At the ML-r²SCAN level, Ba$_{4}$Bi$_{2}$Te in I-42d, tetragonal shows a r2SCAN high-frequency relative permittivity of 8.9.
At the ML-r2SCAN+U and HSE06 level, ScWO$_{3}$ in Pnma, orthorhombic shows an optical permittivity ε$_{opt}$ of 6.05.
According to ML-r2SCAN+U and HSE06, ahlfeldite (NiSeO$_{3}$·2H$_{2}$O) has an optical permittivity ε$_{opt}$ of 2.96.
At the ML-r²SCAN level, LiScO$_{2}$ in Pna2$_{1}$, orthorhombic shows an optical permittivity ε$_{opt}$ of 3.32.